Estimates, from a fitted model

Columns: ML-estimated polycrystalline Young's modulus [gigapascals]; ML-estimated mean atomic volume [Å³]; ML-estimated enthalpy of formation [eV/atom]; ML-estimated θ_D [K]
Ba2GdPO6 is 147 14.62 -3.3 396
PrFe2SbS7 is 59 21.2 -0.9 264
S0.94Se0.06 is 16.0 25.8 -0.02 182
RbBaCdGaGe2 is 51 28.8 -0.41 199
Zr0.16Nb0.84Ta is 125 18.54 -0.05 246
Cs2Li3AlS4 (Ibam) is 39.9 23.6 -1.6 265
Fe3.71Ge0.29Al0.95 is 167 12.36 -0.17 424
Ti0.517Cu0.033Nb0.44Mn0.01I is 47.9 26.7 -0.68 173
Sc0.37Yb1.63Si2O7 (C2/m) is 193 12.34 -3.5 511
TiVPt is 205 14.98 -0.61 338
Rb5ReO6 is 39.1 19.62 -1.8 206
Ti0.38Ta0.53V0.0855Nb0.0045C is 511 10.70 -0.8 666
Ta2Hf3C3N2 is 462 11.69 -1.3 509
C7Cl3Ti6V4 (Fm-3m) is 247 11.77 -1.0 629
Ta0.26Nb0.74 is 109 18.10 -0.05 258
Ba0.92Cr4Sb3.37Sn8.63 is 79 23.8 -0.24 217